Properties predicted by machine learning for known or invented materials (not simulated directly).

Task: estimate the ML-r²SCAN result for KYPd6Se8 (space group R-3) (remark: without LO-TO splitting).
Answer: top zone-centre optical mode 253 cm^-1